Task: estimate the ML-r2SCAN with hybrid band edges result for amorphous Mg0.9Ba0.1O1 on Si (remark: a learned potential made the glass; this method failed a lab check).
Answer: conduction-edge offset (Mg₀.₉Ba₀.₁O₁ relative to Si) 1.41 eV

Q: What does ML-r2SCAN with hybrid band edges give for the a-Hf₀.₉Al₀.₁O₁.₁₉N₀.₅₁–Si interface (remark: a learned potential made the glass; this method failed a lab check)?
A: The conduction-edge offset (Hf₀.₉Al₀.₁O₁.₁₉N₀.₅₁ relative to Si) is 1.02 eV.

Task: estimate the ML-r2SCAN with hybrid band edges result for amorphous Y0.7Ti0.3O1.65 on monolayer MoSe2 (remark: a learned potential made the glass; this method failed a lab check).
Answer: conduction-edge offset (Y₀.₇Ti₀.₃O₁.₆₅ relative to MoSe₂) 2.43 eV

Task: estimate the ML-r2SCAN with hybrid band edges result for amorphous Ga0.6Zr0.4O1.7 on Ga2AsP (remark: a learned potential made the glass; this method failed a lab check).
Answer: conduction-edge offset (Ga₀.₆Zr₀.₄O₁.₇ relative to Ga₂AsP) 0.55 eV